Machine-learning estimates, not calculations

## cubic Cu(110) grown on tetragonal Zr₃GeO₈(101)
estimated r²SCAN+rVV10 results
remark: this method failed a lab check: work of separation
work of separation (WoS): 1.49 J/m²

## cubic FeS₂(100) grown on hexagonal MgTe(112̄0)
estimated r²SCAN+rVV10 results
work of separation (WoS): 0.6 J/m²